Estimates, from a fitted model

Columns: ML-estimated band-gap energy [electronvolts]; ML-estimated formation enthalpy [eV/atom]; ML-estimated high-frequency dielectric constant; ML-estimated modulus of rigidity [GPa]
KIn(BrO3)4: 4.78 -0.43 3.20 12.9
CaY2S4: 2.97 -2.40 5.6 31.1
SrAg2SnS4: 1.59 -0.86 6.1 15.8
Na1.8Tl0.2CdGe2Se6: 2.25 -0.66 5.6 10.9
Rb2Zr2Hg3Se8: 1.83 -1.01 6.3 11.9
Fe3.15Bi1.85S7: 0.55 -0.47 10.5 21.6
RbLa3Se5: 2.25 -2.17 6.4 22.5
ErY0.02Bi1.98IO4: 2.11 -2.06 6.2 36.0